Calculated results with some random noise added

According to approximate HSE, a nearest-neighbor N_O–La_Zr pair in ordered Hf₀.₅Zr₀.₅O₂ (Pc) (an ordered alloy) (remark: the host may rearrange around La_Zr–N_O(+6); La_Zr–N_O(+6) may not be converged; La_Zr–N_O(+4) has rearranged away from the named sites; La_Zr–N_O(+4) may not be converged) has a trap level Et − Ev (+6/+4) of 0.7 eV.